Estimates from a network trained on simulations for real and hypothetical materials (not calculations).

[ML-r2SCAN] CsOsF6 (space group R-3m): mean sound speed = 1.34 km/s
[ML-PBEsol+U] Sc2RuS5 (space group P2_1/c): strongest infrared line's intensity = 837 km/mol
[ML-r2SCAN] Cu2ScPtSr2In3 (space group P4/mmm): hydrostatic bulk modulus = 59 GPa
[ML-r2SCAN] Li4Bi3 (space group Pmmm): width of hyperbolic range = 1.096 eV
[ML-r²SCAN+rVV10 shifted to the HSE06 gap] C33H33Fe3MoO3P3 (space group R3): onset of direct absorption at 1 per μm = 4.27 eV
[ML-r2SCAN] Pb2NiReO6 (space group Fm-3m) (remark: probably metallic, and in good metals electrons carry most of the heat): minimum lattice thermal conductivity = 1.01 W/(m K)
[ML-r2SCAN] BaV2GaSn6Te2Pt6 (space group P-3m1): reflectance (dip in reflectance) = 46.1 %
[ML-r2SCAN] ZrLiGa (space group Cm): interband ε2 (1 eV) = 29.1
[ML-r²SCAN+rVV10] H30C26BrN2Cl3O4 (space group P-1), at 300 K: median lifetime (heat carriers) = 4.3 ps
[ML-r²SCAN+rVV10] NdS(100) [Fm-3m]/MoSe2(0001) [P6_3/mmc], lattice match 2: shortest distance across = 3.05 Å
[ML-r2SCAN] Ho3ScC (space group Pm-3m): states at Fermi level = 0.82 per eV per atom
[ML-r2SCAN] YFe2Al2 (space group P4/nmm): interband ε2 (1.25 eV) = 29.8
[ML-r²SCAN+rVV10] GeBS (space group Cmcm): cohesive energy = 4.66 eV/atom
[ML-r2SCAN] LaMgH5 (space group Cmcm): distance to the next valence band = 0.576 eV
[ML-PBEsol+U] C2H3KN10O3 (space group P2_1/c): refractive index = 1.68
[ML-r²SCAN+rVV10] Si3Sn7Ge2Se19 (space group P-1): electron mass (along c) = 1.06 m_e